Estimates, from a fitted model

For each compound: ML-estimated c lattice parameter [Å]; ML-estimated thermal conductivity κ [W/(m K)]
Mg2Nd3Nb3O14 (No. 166) = 14.04 1.6
ErNb2Ga4 (I4/mmm) = 6.03 19
Li2SnSi3O9 (P63/m) = 9.31 4.2
CuAsS2 (No. 122) = 12.93 2.0
In2B(AsO4)3 (No. 176) = 7.64 4.5
EuAl2.24B1.76 (No. 139) = 9.84 13
KMgGaH6 (P321) = 7.14 2.6
Rb3Zr2Cl9 (No. 194) = 11.42 1.2